# A fitted model's guesses for real and hypothetical materials (not first-principles results)

formula	symmetry	system	method	remark	result
Au2InSn2	#11	-	ML-r2SCAN meta-GGA	-	ωp 5.89 eV
hexagonal Dy (0001)/4H SiC (0001)A stack	-	-	ML-r2SCAN+rVV10	this method failed a lab check	work of interfacial separation 4.40 J/m^2
Au2Ba2Sn	#194	-	ML-r2SCAN meta-GGA	-	K0 41.8 GPa
Sr2PtO3	#71	-	ML-r2SCAN+rVV10	without LO-TO splitting	highest Γ-point phonon frequency 629 cm-1
crystalline Ta3ZrN4/Al2O3 stack	-	-	ML-r2SCAN meta-GGA	a learned potential made the glass	work of separation with slabs frozen at the interface geometry 1.02 J/m^2
glassy (Al2O3)0.68(La2O3)0.32	-	-	ML-r2SCAN+rVV10	a learned potential made the glass	formation energy -3.42 eV atom⁻¹
LaNbO4 (lanthanum niobate)	#141	-	ML-r2SCAN meta-GGA	-	valence-band hole effective mass 2.98 m_0
BaF2 (110) covered by Au (111)	-	-	ML-r2SCAN+rVV10 with HSE06 band edges	-	Schottky barrier height for electrons 5.11 eV
TlCrP2Se7	#5	(001)-oriented surface	ML-RPBE	-	adsorption energy of atomic hydrogen at the GGA-RPBE level 0.75 eV
glassy Hf0.66Al0.34O1.286N0.363	-	-	ML-r2SCAN meta-GGA	a learned potential made the glass	static dielectric constant 17.7
Ba4Co6F19	C2	-	ML-r2SCAN+U	-	shear modulus μ 26.8 GPa
RaSr4AsN2F2	#8	-	ML-r2SCAN+rVV10	-	K0 48.3 GPa